Estimates, from a fitted model

Columns: ML-estimated band gap [eV]; ML-estimated shear modulus [GPa]; ML-estimated total thermal conductivity [W/(cm K)]; ML-estimated Vickers hardness [GPa]; ML-estimated melting temperature T_m [K]
rhombohedral Sr4Ir0.4Ru0.6O6 (R-3c), 1.10 50 0.0212 7.8 1900
Ba2Tl2ZnO6, 2.13 37 0.0167 4.36 1500
Nd4Ge(SO)4, 2.68 45 0.0172 5.7 1800
Bi3S2NO11, 3.61 26 0.0104 2.27 1000
CsGdCdS3, 3.51 17 0.0099 1.89 1500
Cu0.94Au0.06FeS2, 0.49 24 0.089 1.89 1200
CaFBiS2, 1.08 28 0.0173 1.60 1300
CsMg4In5S12, 2.91 21 0.0163 2.35 1300
Rb2Bi16Cd3O28, 2.67 24 0.0096 3.36 1100
Na2Ge2Zn3S8, 3.18 17 0.0164 2.84 1000
La0.52Y0.48H3, 2.25 46 0.0377 5.2 1300
Ca3CrN4, 1.73 44 0.0497 6.9 1800
BaLi2SnTe4, 1.14 12 0.0111 1.45 1100
K2Sm2TiI12, 1.72 5.9 0.00368 0.79 720
Ce5As2Cl3O9, 2.91 38 0.0200 4.54 1700
rhombohedral Cs2Co(TeO4)2 (R-3m), 2.71 27 0.0181 4.22 1300